Formula; Space group; Theory; Remark; Highest phonon wavenumber at q = 0 (without LO–TO splitting) [cm^-1]
Zn3SrTi4O12; R-3; ML-r²SCANh; without LO-TO splitting; 762
B7AsO12; #2; ML-r²SCAN; without LO-TO splitting; 1588
Y2Si2O5Te2; I4/mmm; ML-r²SCAN+rVV10; without LO-TO splitting; 1091
rubidium hydrogen sulfate; #19; ML-r²SCAN; without LO-TO splitting; 2872
Ti2Sr3O5F4; #139; ML-r²SCAN+rVV10; without LO-TO splitting; 788
TaLaZn2S6; #7; ML-r²SCAN; without LO-TO splitting; 413
Ru3Re2Br10Cl15; #2; ML-r²SCAN+U+rVV10; without LO-TO splitting; 382
cesium cadmium chloride; #62; ML-r²SCAN+rVV10; without LO-TO splitting; 261